About these data: all values are estimated by a machine-learned model of the named method and are neither calculated nor measured. Some random noise has been added.

With the ML-predicted HSE06 functional, the neutral-pair binding energy (positive when the pair is more stable than its separate neutral parts) for Sc substituting for Si in the first coordination shell of Sr substituting for Ge in SiGe works out to 2.3 eV.
For the pair binding energy (energy of the isolated neutral defects minus that of the neutral pair) of a single N atom replacing Ge and the Hf interstitial in adjacent positions in the SiGe lattice, ML-predicted HSE06 yields 3.0 eV.
Density functional theory with ML-predicted r2SCAN+rVV10 puts the separation energy per unit area (after relaxation, impurity kept on the side that minimizes the energy) for an interface holding O at a coverage of 0.25 ML between Sn(100) and rutile-type SnO2(101) (remark: this method failed a lab check: a work of adhesion's change between two substrates) at 1.4 J/m2.
For a system consisting of the BaGe/Si(001) interface with a single N atom replacing Si (remark: an idealized interface), the ML-predicted r2SCAN dopant segregation energy (positive if the dopant prefers the semiconductor interior to every interface site) is -1.5 eV.
The pairwise binding energy for the nearest-neighbour configuration of an extra Hf atom between lattice sites and the Fe-on-Ge substitution in SiGe, ordered as zinc blende (the real alloy is random) (remark: all defects neutral), according to ML-predicted HSE06, is about 2.47 eV.
